Estimates, from a fitted model

Columns: ML-estimated index n; ML-estimated band gap [electron volts]; ML-estimated Debye temperature [K]; ML-estimated formation enthalpy [eV/atom]
H₁₂Mn₄O₂₂Sb₄Si | 1.77 2.90 444 -1.61
CoF₆Ge | 1.46 4.75 386 -2.55
Zr0.94Ta1.06N3.03O0.12 | 3.43 1.72 530 -1.48
F₁₀H₁₂HfS₆Zn₃ | 1.66 4.60 260 -1.50
Na3CrPCO7 | 1.60 3.23 454 -2.25
GaKO₄Ti | 1.73 4.55 364 -2.69
Mn₂H₈Se₀.₂S₂.₈N₂O₁₂ | 1.60 4.93 370 -1.27
Cl₆GeH₈N₂ | 1.64 4.69 243 -0.74
Li4MgTeO6 | 1.77 4.74 602 -2.20
Se₀.₉₂Te₀.₀₈ | 3.31 1.69 156 0.02
AgC₂N₂Rb | 1.49 4.36 147 0.04
Cs₂CuH₁₂O₁₄Se₂ | 1.52 3.21 247 -1.14
CuO8P2Zn2 (P-1) | 1.73 3.19 430 -2.13
LiLaC2N4 | 2.02 4.32 401 -0.79
LiMgTl3F12 | 1.54 4.74 250 -2.37
FeH₂O₅Se (#15) | 1.86 2.63 365 -1.13
B₅LaNiO₁₀ | 1.77 4.65 706 -2.75
AgDyS₂ | 2.59 2.45 224 -1.52
FMnSbSe₂ | 3.15 1.66 202 -1.05
Ba₃Fe₂O₁₂Si₃ | 1.80 2.93 425 -2.95
Ba0.986Te0.755Sb0.1036Bi0.1554 | 2.86 1.30 165 -1.71
K₂Mn₁.₉₇Co₀.₀₃S₃O₁₂ | 1.56 5.17 384 -1.95
Pr₀.₄₉Sm₀.₂₁Ca₀.₃Zn₀.₀₄Co₀.₉₆O₃ (#62) | 2.56 0.97 491 -2.46
InAs₀.₁₉P₀.₈₁ | 3.20 1.19 288 -0.35
Eu₂GdNbO₆ | 2.29 1.89 378 -3.41
Bi₁₄Ca₂O₂₅Ti | 2.50 3.14 252 -1.61
Cr₃K₃O₂₅Sr₂Ta₅ | 1.96 2.39 330 -2.67
BrH₄NO₄ (#88) | 1.60 4.08 226 -0.29
BrGaS | 2.11 3.61 189 -1.01
ZrSiSe4 | 2.98 1.63 224 -1.03
Fe0.6Ni0.4F2 | 1.53 5.24 430 -2.43
Ag₂Cr₃Mg₂O₁₂ | 2.24 1.76 359 -1.78